formula & method & remark & result \\
\hline
B$_{0.8}$Ti$_{0.2}$O$_{1.6}$/4H-SiC gate stack & ML-r²SCAN with hybrid band edges & a learned potential made the glass; this method failed a lab check & conduction-edge offset (B$_{0.8}$Ti$_{0.2}$O$_{1.6}$ relative to 4H-SiC) 1.38 eV \\
Hf$_{0.6}$P$_{0.4}$O$_{1.6}$N$_{0.4}$/GaN gate stack & ML-r²SCAN with hybrid band edges & a learned potential made the glass; this method failed a lab check & conduction-edge offset (Hf$_{0.6}$P$_{0.4}$O$_{1.6}$N$_{0.4}$ relative to GaN) 2.50 eV \\
amorphous La0.9Ta0.1O1.6 on 4H-SiC & ML-r²SCAN with hybrid band edges & a learned potential made the glass; this method failed a lab check & conduction-edge offset (La$_{0.9}$Ta$_{0.1}$O$_{1.6}$ relative to 4H-SiC) 0.24 eV \\
La$_{0.8}$Ti$_{0.2}$O$_{1.6}$/4H-SiC gate stack & ML-r²SCAN with hybrid band edges & a learned potential made the glass; this method failed a lab check & conduction-edge offset (La$_{0.8}$Ti$_{0.2}$O$_{1.6}$ relative to 4H-SiC) 0.30 eV \\
amorphous La0.5Si0.5O1.5N0.17 on Si3Ge & ML-r²SCAN with hybrid band edges & a learned potential made the glass; this method failed a lab check & conduction-edge offset (La$_{0.5}$Si$_{0.5}$O$_{1.5}$N$_{0.17}$ relative to Si$_{3}$Ge) 2.50 eV \\
amorphous Hf0.6Ge0.4O2 on GaN & ML-r²SCAN with hybrid band edges & a learned potential made the glass; this method failed a lab check & conduction-edge offset (Hf$_{0.6}$Ge$_{0.4}$O$_{2}$ relative to GaN) 1.71 eV \\
Ta$_{0.8}$La$_{0.2}$O$_{2.3}$/InAlAs$_{2}$ gate stack & ML-r²SCAN with hybrid band edges & a learned potential made the glass; this method failed a lab check & conduction-edge offset (Ta$_{0.8}$La$_{0.2}$O$_{2.3}$ relative to InAlAs$_{2}$) 1.16 eV \\
Si$_{0.7}$Zr$_{0.3}$O$_{2}$/GaAs gate stack & ML-r²SCAN with hybrid band edges & a learned potential made the glass; this method failed a lab check & conduction-edge offset (Si$_{0.7}$Zr$_{0.3}$O$_{2}$ relative to GaAs) 3.07 eV \\
Be$_{0.5}$Zr$_{0.5}$O$_{1.09}$N$_{0.27}$/ML WSe$_{2}$ gate stack & ML-r²SCAN with hybrid band edges & a learned potential made the glass; this method failed a lab check & conduction-edge offset (Be$_{0.5}$Zr$_{0.5}$O$_{1.09}$N$_{0.27}$ relative to WSe$_{2}$) 1.45 eV \\
Nb$_{0.8}$Ga$_{0.2}$O$_{2.3}$/4H-SiC gate stack & ML-r²SCAN with hybrid band edges & a learned potential made the glass; this method failed a lab check & conduction-edge offset (Nb$_{0.8}$Ga$_{0.2}$O$_{2.3}$ relative to 4H-SiC) -0.09 eV \\
amorphous Ca0.7Be0.3O1 on GaSb & ML-r²SCAN with hybrid band edges & a learned potential made the glass; this method failed a lab check & conduction-edge offset (Ca$_{0.7}$Be$_{0.3}$O$_{1}$ relative to GaSb) 2.12 eV \\
amorphous Sc0.8Ta0.2O1.7 on Ga2AsP & ML-r²SCAN with hybrid band edges & a learned potential made the glass; this method failed a lab check & conduction-edge offset (Sc$_{0.8}$Ta$_{0.2}$O$_{1.7}$ relative to Ga$_{2}$AsP) 1.43 eV \\
TmNdO$_{3}$/GaN gate stack & ML-r²SCAN with hybrid band edges & a learned potential made the glass; this method failed a lab check; 4f levels left out & conduction-edge offset (TmNdO$_{3}$ relative to GaN) 1.42 eV \\
amorphous Sr2Ta2O7 on Ge & ML-r²SCAN with hybrid band edges & a learned potential made the glass; this method failed a lab check & conduction-edge offset (Sr$_{2}$Ta$_{2}$O$_{7}$ relative to Ge) 2.48 eV \\
Ti$_{0.9}$Y$_{0.1}$O$_{1.95}$/ML WS$_{2}$ gate stack & ML-r²SCAN with hybrid band edges & a learned potential made the glass; this method failed a lab check & conduction-edge offset (Ti$_{0.9}$Y$_{0.1}$O$_{1.95}$ relative to WS$_{2}$) 0.18 eV \\
amorphous Al0.8Mg0.2O1.4 on 4H-SiC & ML-r²SCAN with hybrid band edges & a learned potential made the glass; this method failed a lab check & conduction-edge offset (Al$_{0.8}$Mg$_{0.2}$O$_{1.4}$ relative to 4H-SiC) 0.84 eV \\